# Predictions of a model fitted to DFT

With ML-r²SCAN, we obtain for the Ho-Mg-In compound HoMgIn (space group #139) a C66 of 65.4 GPa.